Machine-learning estimates, not calculations

ML-estimated r²SCAN+rVV10 gives orthorhombic Cu<sub>2</sub>GeTe<sub>3</sub>(010)/tetragonal CuAl<sub>2</sub>(211) an interfacial work of separation of 1.15 J m⁻².
ML-estimated r²SCAN+rVV10 predicts that cubic ScPt<sub>3</sub>(110)/cubic CuBr(110) (remark: this method failed a lab check: work of separation) has an interfacial work of separation of 1.69 J m⁻².
ML-estimated r²SCAN+rVV10 gives fcc Co(100)/fcc Ac(111) an interfacial work of separation of 2.92 J m⁻².
ML-estimated r²SCAN+rVV10 predicts that Cmcm CaAg(111) on Fd-3m Ge(110) (remark: this method failed a lab check: work of separation) has an interfacial work of separation of 1.93 J m⁻².
ML-estimated r²SCAN+rVV10 predicts that Cmcm TiSi2(010) on P6/mmm HfB2(11-20) has an interfacial work of separation of 3.98 J m⁻².
ML-estimated r²SCAN+rVV10 gives cubic HoTl(100)/cubic YPt<sub>3</sub>(100) an interfacial work of separation of 4.55 J m⁻².
ML-estimated r²SCAN+rVV10 gives Fdd2 Ba3P4(100) on P4/nmm NaMgAs(101) an interfacial work of separation of 0.52 J m⁻².
ML-estimated r²SCAN+rVV10 gives Fd-3m MgCu2(111) on P-3m1 SrMg2Sb2(0001) (remark: this method failed a lab check: work of separation) an interfacial work of separation of 2.05 J m⁻².